Surrogate-model predictions (not calculations)

With an ML model of the study of a defect (r2SCAN, against HSE06's band edges), we obtain for sulfur at the oxygen position (S_O) in Ca5Ge3O11 in P-1 (remark: further charges may be stable) a defect's formation energy in mid-gap, under the growth that favours it of 1.26 eV.
Calculations on a selenium-site vacancy (V_Se) in Zn3Se2S in Cc (under the most favorable growth conditions for the defect) with ML-r2SCAN+rVV10 with HSE06 band edges (remark: further charges may be stable) yield a formation energy with Fermi level in mid gap of 2.16 eV.
Calculations on Sc on In's site in Ag2In2Te3S in C2 (in the growth that favours it most) with ML-r2SCAN+rVV10 with HSE06 band edges (remark: further charges may be stable) yield a formation energy with Fermi level in mid gap of 1.18 eV.
Calculations on Ti vacancy in CuTiO3 in C2/m (in the growth that favours it most) with ML-r2SCAN with HSE06 band edges (remark: further charges may be stable) yield a formation energy with Fermi level in mid gap of 3.78 eV.
With ML-r2SCAN with HSE06 band edges, we obtain for Se vacancy in Lu3ONSe2 in C2/m (in the growth that favours it most) (remark: further charges may be stable) a formation energy with Fermi level in mid gap of 1.07 eV.
With ML-r2SCAN+rVV10 with HSE06 band edges, we obtain for Li on Zn's site in Zn3Te2Se in Cc (in the growth that favours it most) (remark: further charges may be stable) a formation energy with Fermi level in mid gap of -0.08 eV.
With ML-r2SCAN with HSE06 band edges, we obtain for antimony at the tellurium position (Sb_Te) in Be5Te3Se2 in I-4m2 (under the most favorable growth conditions for the defect) (remark: further charges may be stable) a formation energy with Fermi level in mid gap of 0.58 eV.
Calculations on a carbon interstitial defect (C_i) in Gd2NbO5 in P4/n with an ML model of the study of a defect (r2SCAN, against HSE06's band edges) (remark: further charges may be stable) yield a defect's formation energy in mid-gap, under the growth that favours it of 3.28 eV.
Calculations on oxygen at the arsenic position (O_As) in RhSbAs in P21/c (under the most favorable growth conditions for the defect) with ML-r2SCAN with HSE06 band edges (remark: further charges may be stable) yield a formation energy with Fermi level in mid gap of 2.19 eV.
With ML-r2SCAN with HSE06 band edges, we obtain for a technetium-site vacancy (V_Tc) in SrHgTc2O8 in P-3m1 (under the most favorable growth conditions for the defect) (remark: further charges may be stable) a formation energy with Fermi level in mid gap of 4.73 eV.
Calculations on a gallium-site vacancy (V_Ga) in BaGaSiO4F in C2/c (under the most favorable growth conditions for the defect) with ML-r2SCAN with HSE06 band edges (remark: further charges may be stable) yield a formation energy with Fermi level in mid gap of 3.80 eV.
Calculations on fluorine at the oxygen position (F_O) in CaO3 in Aea2 with an ML model of the study of a defect (r2SCAN, against HSE06's band edges) (remark: further charges may be stable) yield a defect's formation energy in mid-gap, under the growth that favours it of -0.06 eV.
With ML-r2SCAN+rVV10 with HSE06 band edges, we obtain for calcium at the potassium position (Ca_K) in KCdSb in P4/nmm (under the most favorable growth conditions for the defect) (remark: further charges may be stable) a formation energy with Fermi level in mid gap of 0.29 eV.
Calculations on a native gallium interstitial (Ga_i) in ScGa3S6 in Pccn (under the most favorable growth conditions for the defect) with ML-r2SCAN with HSE06 band edges (remark: further charges may be stable) yield a formation energy with Fermi level in mid gap of 1.04 eV.
With ML-r2SCAN with HSE06 band edges, we obtain for magnesium at the cadmium position (Mg_Cd) in wurtz-stannite Ag2CdGeS4 (under the most favorable growth conditions for the defect) (remark: further charges may be stable) a formation energy with Fermi level in mid gap of 0.03 eV.
Calculations on yttrium at the cadmium position (Y_Cd) in CdSe in P63mc (under the most favorable growth conditions for the defect) with ML-r2SCAN+rVV10 with HSE06 band edges (remark: further charges may be stable) yield a formation energy with Fermi level in mid gap of 0.30 eV.
With ML-r2SCAN with HSE06 band edges, we obtain for lanthanum at the calcium position (La_Ca) in Ca2PtSnO6 in P21/c (under the most favorable growth conditions for the defect) (remark: further charges may be stable) a formation energy with Fermi level in mid gap of 0.31 eV.
With an ML model of the study of a defect (r2SCAN+rVV10, against HSE06's band edges), we obtain for a hydrogen interstitial defect (H_i) in HgCdTe2 in P-4m2 (remark: further charges may be stable) a defect's formation energy in mid-gap, under the growth that favours it of 1.42 eV.
Calculations on sulfur at the arsenic position (S_As) in Be5Al2As6 in Pbam (under the most favorable growth conditions for the defect) with ML-r2SCAN with HSE06 band edges (remark: further charges may be stable) yield a formation energy with Fermi level in mid gap of 1.22 eV.
With ML-r2SCAN with HSE06 band edges, we obtain for Sn vacancy in Be2GeSnP4 in I-4 (in the growth that favours it most) (remark: further charges may be stable) a formation energy with Fermi level in mid gap of 2.45 eV.
Calculations on a carbon interstitial defect (C_i) in TaNbO4 in C2/m with an ML model of the study of a defect (r2SCAN, against HSE06's band edges) (remark: further charges may be stable) yield a defect's formation energy in mid-gap, under the growth that favours it of 3.42 eV.
Calculations on an oxygen-site vacancy (V_O) in SiGe3O8 in Immm (under the most favorable growth conditions for the defect) with ML-r2SCAN with HSE06 band edges (remark: further charges may be stable) yield a formation energy with Fermi level in mid gap of 1.25 eV.
With an ML model of the study of a defect (r2SCAN+rVV10, against HSE06's band edges), we obtain for a hydrogen interstitial defect (H_i) in PbS in Fm-3m (remark: further charges may be stable) a defect's formation energy in mid-gap, under the growth that favours it of 1.58 eV.
With ML-r2SCAN with HSE06 band edges, we obtain for antisite copper on the aluminum sublattice (Cu_Al) in CsCuAl2Se4 in Ima2 (under the most favorable growth conditions for the defect) (remark: further charges may be stable) a formation energy with Fermi level in mid gap of 0.16 eV.
Calculations on chlorine at the oxygen position (Cl_O) in Mg6GeO8 in Fm-3m (under the most favorable growth conditions for the defect) with ML-r2SCAN with HSE06 band edges (remark: further charges may be stable) yield a formation energy with Fermi level in mid gap of 1.75 eV.
Calculations on manganese at the aluminum position (Mn_Al) in BiAlO3 in R3c (under the most favorable growth conditions for the defect) with ML-r2SCAN with HSE06 band edges (remark: further charges may be stable) yield a formation energy with Fermi level in mid gap of 0.16 eV.
With ML-r2SCAN with HSE06 band edges, we obtain for a silicon-site vacancy (V_Si) in Li2SrSi in P-43m (under the most favorable growth conditions for the defect) (remark: further charges may be stable) a formation energy with Fermi level in mid gap of 0.87 eV.
With ML-r2SCAN+rVV10 with HSE06 band edges, we obtain for a native selenium interstitial (Se_i) in HgZn2Se3 in Cc (under the most favorable growth conditions for the defect) (remark: further charges may be stable) a formation energy with Fermi level in mid gap of 1.98 eV.
Calculations on F on Se's site in Ru2SeS3 in P21 with an ML model of the study of a defect (r2SCAN, against HSE06's band edges) (remark: further charges may be stable) yield a defect's formation energy in mid-gap, under the growth that favours it of 1.35 eV.
With ML-r2SCAN with HSE06 band edges, we obtain for antisite bismuth on the zinc sublattice (Bi_Zn) in Bi2ZnZrO6 in R3 (under the most favorable growth conditions for the defect) (remark: further charges may be stable) a formation energy with Fermi level in mid gap of 0.19 eV.
With ML-r2SCAN+rVV10 with HSE06 band edges, we obtain for fluorine at the tellurium position (F_Te) in Al3Cd2Ga3Te8Au6Se6 in C2 (under the most favorable growth conditions for the defect) (remark: further charges may be stable) a formation energy with Fermi level in mid gap of 2.02 eV.
With ML-r2SCAN with HSE06 band edges, we obtain for phosphorus at the silicon position (P_Si) in BaSi2 in Pnma (under the most favorable growth conditions for the defect) (remark: further charges may be stable) a formation energy with Fermi level in mid gap of 0.52 eV.